# Machine-learning estimates for known or invented materials

ML-r2SCAN+rVV10 shifted to the HSE06 gap predicts that Tl2SCl6 (Fm-3m) has a RI at 589 nm of 2.5.

ML-r2SCAN shifted to the HSE06 gap gives LiBiPd2S4 (P4/nmm) a RI at 589 nm of 4.5.

ML-r2SCAN+rVV10 shifted to the HSE06 gap predicts that Si6H14O6 (P21) has a RI at 589 nm of 1.6.

ML-r2SCAN shifted to the HSE06 gap gives Sn2As2O7 (P-1) a RI at 589 nm of 2.0.

ML-r2SCAN+rVV10 shifted to the HSE06 gap predicts that KTc2S4H7 (P31c) has a RI at 589 nm of 2.5.

ML-r2SCAN+rVV10 shifted to the HSE06 gap gives Ti2H6N6O2 (P-1) a RI at 589 nm of 2.2.

ML-r2SCAN shifted to the HSE06 gap predicts that BaTiSe3 (P63/mmc) has a RI at 589 nm of 2.9.

ML-r2SCAN shifted to the HSE06 gap + SOC gives LaScI6 (C2) a RI at 589 nm of 2.2.

ML-r2SCAN shifted to the HSE06 gap predicts that CuDyF6 (P-1) has a RI at 589 nm of 1.7.

ML-r2SCAN shifted to the HSE06 gap predicts that KLuW2O8 (P-3m1) has a RI at 589 nm of 1.8.

an ML model of an independent-particle absorption spectrum (r2SCAN, shifted to HSE06's gap) gives Ag2Al2TeSe3 (C2) a RI at 589 nm of 2.8.

ML-r2SCAN+rVV10 shifted to the HSE06 gap gives CsRbCeTe3 (P21) a RI at 589 nm of 2.7.

ML-r2SCAN+rVV10 shifted to the HSE06 gap gives BaAg2ZrSe4 (I222) a RI at 589 nm of 3.0.

ML-r2SCAN+rVV10 shifted to the HSE06 gap gives C14H14N2O4Hg (P-1) a RI at 589 nm of 1.8.

ML-r2SCAN+rVV10 shifted to the HSE06 gap predicts that C7H10O4Te2 (Cc) has a RI at 589 nm of 1.9.

ML-r2SCAN+U shifted to the HSE06 gap gives GdAsO3 (P21/c) a RI at 589 nm of 2.1.

ML-r2SCAN+rVV10 shifted to the HSE06 gap predicts that Ti(SeO4)2 (P-4m2) has a RI at 589 nm of 2.0.

ML-r2SCAN+rVV10 shifted to the HSE06 gap predicts that CsNa3Br8 (P-3m1) has a RI at 589 nm of 2.1.

ML-r2SCAN+U shifted to the HSE06 gap gives Na3TlCrGaF14 (P-1) a RI at 589 nm of 1.6.

ML-r2SCAN shifted to the HSE06 gap gives NaNd3S6 (Cmc21) a RI at 589 nm of 2.7.

ML-r2SCAN+rVV10 shifted to the HSE06 gap gives C7H14ClNS2Cs (Pmma) a RI at 589 nm of 1.7.

ML-r2SCAN+rVV10 shifted to the HSE06 gap predicts that RbK2RaCl5 (Immm) has a RI at 589 nm of 1.6.

ML-r2SCAN+rVV10 shifted to the HSE06 gap predicts that Bi2N2Se3 (P-1) has a RI at 589 nm of 4.2.

ML-r2SCAN shifted to the HSE06 gap gives AgNdW2O8 (I-4) a RI at 589 nm of 2.1.

ML-r2SCAN+rVV10 shifted to the HSE06 gap predicts that Ba2GaGeP (P21/m) has a RI at 589 nm of 3.1.

ML-r2SCAN+rVV10 shifted to the HSE06 gap gives BaLaNiAsO (I41/a) a RI at 589 nm of 3.5.

ML-r2SCAN shifted to the HSE06 gap gives 12H-Al5SiO2N5 (P63mc) a RI at 589 nm of 1.9.

ML-r2SCAN shifted to the HSE06 gap predicts that Pb2(OH)2BrCl (Cm) has a RI at 589 nm of 2.2.

ML-r2SCAN+rVV10 shifted to the HSE06 gap gives TlCdTeCl (R3m) a RI at 589 nm of 2.9.

ML-r2SCAN shifted to the HSE06 gap gives BaPuZrO6 (P1) a RI at 589 nm of 2.1.

ML-r2SCAN shifted to the HSE06 gap + SOC predicts that K2CdBiH (P21/m) has a RI at 589 nm of 3.3.

ML-r2SCAN+rVV10 shifted to the HSE06 gap predicts that AgTlI2Br2 (P1) has a RI at 589 nm of 2.6.